Approximate values from a learned model for real and hypothetical materials (not calculations)

Compound; Theory; Mass per unit volume [g/cm³]
SiYOxNy glass (Si:Y = 96:4, O:N = 91:9); an ML model of a learned potential; 2.40
Mg0.55Sc0.23Si0.11Ti0.11O1.335 glass; an ML model of a learned potential; 3.31
amorphous Al63Si22Sr15 oxide; an ML model of a learned potential; 3.00
SiTiScOxNy glass (Si:Ti:Sc = 49:33:18, O:N = 79:21); an ML model of a learned potential; 3.23
As70Ga6S8Si16 glass; an ML model of a learned potential; 4.06
Ga12Ge37Te51 glass; an ML model of a learned potential; 5.30
S40Sb6Se39Si7Te8 glass; an ML model of a learned potential; 3.46
amorphous Si72La21Ta7 oxide; an ML model of a learned potential; 3.45